Surrogate-model predictions for real and hypothetical materials (not first-principles results).

Compound	Symmetry	Case	Method	Total magnetic moment change ΔM upon vacancy formation [μB]
Ba7CsO24Sc8	Pm-3m, No. 221	V_O^0 defect	ML-DFT-r2SCAN	-0.15
YCu3Ti4O12	Im-3	neutral O vacancy	ML-r2SCAN+U	-0.07
Cs3InS2	C2/m, No. 12	V_S^0 defect	ML-r2SCAN+rVV10	0.00
Ta11Mn2V11H4N12	C2	neutral N vacancy	ML-DFT-r2SCAN	0.02